Compound, Space group, System, Theory, Surface energy σ [J/m^2]
In3GaSi3N8, Pmn21, (210) surface, ML-r2SCAN+rVV10, 2.04
Tl3Rh5O12 (1 1 1), No. 1, -, ML-r2SCAN, 1.08
SmMgPd (11-21), No. 189, -, ML-r2SCAN, 1.02
La6Sb2Se3S (2 0 -1), No. 12, -, ML-r2SCAN+rVV10, 0.91
SrAg2Bi2 (1 1 -2), No. 11, -, ML-r2SCAN, 0.48
Gd(OH)2Cl (10-11), No. 155, -, ML-r2SCAN, 0.52
Rb2Zn6Si14Se7O28 (4 0 -1), No. 12, -, ML-r2SCAN, 0.66
YCu4Sn (3 1 1), No. 216, -, ML-r2SCAN, 1.21